Surrogate-model predictions

Formula & Functional & Remark & Ideal work of separation [J/m2] \\
\hline
AgInO$_{2}$(01$\bar{1}$2) (R$\bar{3}$m)/CaCrO$_{4}$(110) (I4$_{1}$/amd) junction & surrogate r²SCAN+rVV10 & - & 0.68 \\
Bi$_{3}$Se$_{4}$(0001) (R$\bar{3}$m)/Al(111) (Fm$\bar{3}$m) junction & surrogate r²SCAN+rVV10 & - & 1.01 \\
SrMg$_{2}$Sb$_{2}$(0001) (P$\bar{3}$m1)/KNO$_{3}$(11$\bar{2}$0) (R3m) junction & surrogate r²SCAN+rVV10 & - & 0.57 \\
Ga(010) on YPO4(100) (zircon structure) & surrogate r²SCAN+rVV10 & this method failed a lab check: a work of adhesion's change between two substrates & 0.42 \\
Pm-3m ThTe(111) on P3121 IrGe4(0001) & surrogate r²SCAN+rVV10 & - & 3.16 \\
Pd$_{3}$Te$_{2}$(110) (Cmcm)/SrAgP(0001) (P6$_{3}$/mmc) junction & surrogate r²SCAN+rVV10 & this method failed a lab check: work of separation & 1.78 \\
YSi(111) (Cmcm)/CuI(110) (F$\bar{4}$3m) junction & surrogate r²SCAN+rVV10 & this method failed a lab check: work of separation & 1.05 \\
Ca$_{3}$GeO(121) (Imma)/CdTe(100) (F$\bar{4}$3m) junction & surrogate r²SCAN+rVV10 & - & 1.05 \\
CuGaO$_{2}$(01$\bar{1}$2) (R$\bar{3}$m)/SrS(100) (Fm$\bar{3}$m) junction & surrogate r²SCAN+rVV10 & - & 0.67 \\
I41/amd Mo2N(100) on P63/mmc YSF(10-10) & surrogate r²SCAN+rVV10 & this method failed a lab check: work of separation & 0.94 \\
W$_{5}$Si$_{3}$(110) (I4/mcm)/PdGa(110) (P2$_{1}$3) junction & surrogate r²SCAN+rVV10 & - & 3.6 \\
Pnma BeAl2O4(100) on Pbca ZnAs(001) & surrogate r²SCAN+rVV10 & - & 1.29 \\
TaC(100) (Fm$\bar{3}$m)/Pd$_{3}$S(110) (Cmcm) junction & surrogate r²SCAN+rVV10 & - & 2.23 \\
Ti$_{6}$O(0001) (P$\bar{3}$1c)/HfS$_{3}$(001) (P2$_{1}$/m) junction & surrogate r²SCAN+rVV10 & this method failed a lab check: work of separation & 4.13 \\
Ti$_{2}$AlN(0001) (P6$_{3}$/mmc)/ScAl$_{3}$(111) (Pm$\bar{3}$m) junction & surrogate r²SCAN+rVV10 & - & 4.37 \\
W$_{5}$Si$_{3}$(110) (I4/mcm)/CdS(110) (F$\bar{4}$3m) junction & surrogate r²SCAN+rVV10 & this method failed a lab check: work of separation & 2.03 \\
Pm-3m MgAu(111) on Fm-3m Li3Sb(111) & surrogate r²SCAN+rVV10 & this method failed a lab check: work of separation & 1.37 \\
HgIn(01$\bar{1}$2) (R$\bar{3}$m)/SrH$_{2}$(100) (Pnma) junction & surrogate r²SCAN+rVV10 & this method failed a lab check: work of separation & 0.77 \\
I4/mmm TiAl3(112) on I4/mcm Ba3SiO5(110) & surrogate r²SCAN+rVV10 & this method failed a lab check: work of separation & 1.77 \\
CdGeAs$_{2}$(110) (I$\bar{4}$2d)/LaScO$_{3}$(100) (Pnma) junction & surrogate r²SCAN+rVV10 & - & 1.14 \\
MoN(10$\bar{1}$0) (P6$_{3}$mc)/CoB(210) (Pnma) junction & surrogate r²SCAN+rVV10 & - & 3.42 \\
Imma BaAg2(112) on P4/nmm TaMoN(001) & surrogate r²SCAN+rVV10 & - & 1.19 \\
Nb$_{3}$Au(111) (Pm$\bar{3}$n)/CuS(0001) (P6$_{3}$/mmc) junction & surrogate r²SCAN+rVV10 & - & 3.94 \\
P21/m TaSe3(10-2) on P63/m Nb3Se4(10-10) & surrogate r²SCAN+rVV10 & - & 1.36 \\
ZnSnSb$_{2}$(101) (I$\bar{4}$2d)/InSb(110) (F$\bar{4}$3m) junction & surrogate r²SCAN+rVV10 & - & 0.84 \\
V(110)/NiGe(011) (MnP type) interface & surrogate r²SCAN+rVV10 & this method has passed no lab check, and failed one on pairs that react & 3.81 \\
WSi$_{2}$(001) (I4/mmm)/Ti$_{2}$InN(0001) (P6$_{3}$/mmc) junction & surrogate r²SCAN+rVV10 & - & 4.78 \\
Rb$_{2}$TeCl$_{6}$(100) (Fm$\bar{3}$m)/MgS(100) (Fm$\bar{3}$m) junction & surrogate r²SCAN+rVV10 & - & 0.19 \\
TaTe$_{4}$(100) (P4/mcc)/Ni$_{5}$Ge$_{3}$(100) (C2) junction & surrogate r²SCAN+rVV10 & - & 1.72 \\
P63/mmc V2AlC(10-10) on Fm-3m ScSb(100) & surrogate r²SCAN+rVV10 & - & 1.21 \\
Fe$_{3}$Al$_{2}$Si$_{4}$(010) (Cmcm)/CuI(10$\bar{1}$0) (P6$_{3}$mc) junction & surrogate r²SCAN+rVV10 & this method failed a lab check: work of separation & 1.34 \\
I41/amd ScVO4(100) on Fm-3m Mg2Ge(110) & surrogate r²SCAN+rVV10 & - & 1.33 \\